Output of a DFT surrogate for known or invented materials

Task: estimate the ML-r²SCAN result for Y6Ni2Sn in #71.
Answer: ρ(300 K) 197 μΩ-cm